{"compound": "a-ZrO2 with a CrRh overlayer, with 7 O/nm² at the interface", "method": "ML-r2SCAN meta-GGA", "remark": "a learned potential made the glass", "unrelaxed work of separation [J/m²]": 2.65}
{"compound": "lutetium bismuth oxide (LuBiO3)", "space_group": "#73", "system": "(111) surface plane", "method": "ML-r²SCAN+rVV10", "ionization energy [eV]": 4.96}
{"compound": "Y4Au2O9", "space_group": "Pbcn", "method": "ML-r2SCAN meta-GGA", "hole mass [m_e]": 3.23}
{"compound": "Yb16Cu7Ge48Pt", "space_group": "Cmc21", "method": "ML-r2SCAN meta-GGA", "plasma frequency [eV]": 1.82}
{"compound": "melt-quenched amorphous germanium-antimony-selenium (35 at.% Ge, 24 at.% Sb and 41 at.% Se)", "method": "ML-r²SCAN+D3", "remark": "a learned potential made the glass", "formation energy [eV/atom]": -0.06}
{"compound": "ordered Cs0.5Li0.5TaO3", "space_group": "#225", "method": "ML-DD-RSH-CAM with spin-orbit coupling", "estimated band gap [eV]": 4.77}
{"compound": "GaSe monolayer/Pd (110)", "method": "ML-r²SCAN+rVV10 with HSE06 band edges", "remark": "this method failed a lab check", "electron barrier [eV]": 1.19}
{"compound": "Zn3Se2S", "space_group": "#9", "system": "Ag substituting for Zn", "method": "ML-HSE06 hybrid DFT", "remark": "further charges may be stable", "transition level above valence band (0/-1) [eV]": 0.50}
{"compound": "HfSr3Ge2O9", "space_group": "#46", "method": "ML-r2SCAN meta-GGA", "static permittivity": 21.1}
{"compound": "lead zirconium oxide (Pb2Zr3O8)", "space_group": "#12", "system": "Pb vacancy (Vac_Pb) diffusion, ion charge: 2, path: the easiest", "method": "ML-HSE06 on a learned potential's paths", "migration barrier [eV]": 1.24}
{"compound": "amorphous W67Nb33 oxide", "method": "ML-r2SCAN meta-GGA", "remark": "a learned potential made the glass", "static dielectric constant": 13.8}
{"compound": "Ac2Ca3 intermetallic", "space_group": "#166", "method": "ML-r2SCAN meta-GGA", "shear modulus [GPa]": 11.0}
{"compound": "CaB4O7", "space_group": "P-43m", "method": "ML-HSE06 hybrid DFT", "estimated band gap [eV]": 8.65}
{"compound": "Cu", "system": "dilute Al solute", "method": "ML-r2SCAN meta-GGA", "heat of solution from its element [eV]": -0.76}
{"compound": "ZrSc3Ni7 intermetallic", "space_group": "#149", "method": "ML-r2SCAN meta-GGA", "plasma frequency [eV]": 2.61}
{"compound": "Co4Ce3B4N3", "space_group": "#139", "method": "ML-r2SCAN meta-GGA", "estimated band gap [eV]": 0.00}
{"compound": "Rh2SnZn2", "space_group": "P-3m1", "system": "(0001) surface", "method": "an ML model of the study of adsorption in HSE06 (starting from r²SCAN's structures)", "adsorption energy of OH by HSE06 [eV]": 0.11}
{"compound": "lanthanum aluminum oxide (La3Al2O7)", "space_group": "#139", "method": "ML-r2SCAN meta-GGA", "shear modulus [GPa]": 102}
{"compound": "Y4RhIn intermetallic", "space_group": "#15", "method": "ML-r2SCAN meta-GGA", "energy of formation [eV/atom]": -0.54}
{"compound": "Ca2ZnAl7 intermetallic", "space_group": "#115", "system": "(110) surface plane", "method": "ML-r2SCAN meta-GGA", "work function [eV]": 3.84}
{"compound": "Lu3Si5 contact to CdSe (0001)", "method": "ML-r2SCAN meta-GGA", "interface energy [J/m²]": -0.93}
{"compound": "AcGa3B4O12", "space_group": "#15", "method": "ML-r²SCAN+rVV10", "shear modulus [GPa]": 68}
{"compound": "scandium palladium germanide (Sc2Pd2Ge)", "space_group": "#15", "method": "ML-DFT (PBEsol)", "phonon-limited resistivity at 300 K [μΩ cm]": 67}
{"compound": "CoScAm7Te8O7", "space_group": "#113", "method": "ML-HSE06 hybrid DFT", "estimated band gap [eV]": 0.00}